Machine-learning estimates, not calculations

## film of DyNiSb (110) [F$\bar{4}$3m] on Ga$_{2}$Se$_{3}$ (010) [Cc]
ML-predicted r2SCAN+rVV10 results
interfacial work of separation: 1.34 J m⁻²

## film of Co$_{2}$Si (100) [Pnma] on FeNi$_{3}$ (100) [Pm$\bar{3}$m]
ML-predicted r2SCAN+rVV10 results
interfacial work of separation: 5.13 J m⁻²

## film of ThP (100) [Fm$\bar{3}$m] on Au (110) [Fm$\bar{3}$m]
ML-predicted r2SCAN+rVV10 results
interfacial work of separation: 2.38 J m⁻²

## film of AlInAs$_{2}$ (001) [P$\bar{4}$m2] [zincblende (100)] on AlAs (100) [F$\bar{4}$3m]
ML-predicted r2SCAN+rVV10 results
interfacial work of separation: 1.39 J m⁻²

## film of Ru (0001) [P6$_{3}$/mmc] on IrSi (011) [Pnma]
ML-predicted r2SCAN+rVV10 results
interfacial work of separation: 4.11 J m⁻²

## film of V (110) [Im$\bar{3}$m] on NiSi$_{2}$ (110) [Fm$\bar{3}$m]
ML-predicted r2SCAN+rVV10 results
interfacial work of separation: 4.25 J m⁻²

## film of GeTe (111) [Fm$\bar{3}$m] on SrV$_{2}$O$_{6}$ (100) [Pnma]
ML-predicted r2SCAN+rVV10 results
interfacial work of separation: 0.38 J m⁻²

## film of NbN (10$\bar{1}$1) [P$\bar{6}$m2] on FeNi (101) [P4/mmm]
ML-predicted r2SCAN+rVV10 results
interfacial work of separation: 3.67 J m⁻²

## I4/mmm In(001) on F-43m BP(100)
ML-predicted r2SCAN+rVV10 results
remark: this method failed a lab check: work of separation
interfacial work of separation: 1.99 J m⁻²

## Pt (111) deposited on Ta$_{2}$B (101)
ML-predicted r2SCAN+rVV10 results
remark: this method has passed no lab check, and failed one on pairs that react
interfacial work of separation: 5.4 J m⁻²

## Pm-3m FeNi3(110) on Pm-3m SrMg(100)
ML-predicted r2SCAN+rVV10 results
interfacial work of separation: 2.72 J m⁻²

## P213 RhSi(110) on Fm-3m Li2Te(110)
ML-predicted r2SCAN+rVV10 results
remark: this method failed a lab check: work of separation
interfacial work of separation: 0.88 J m⁻²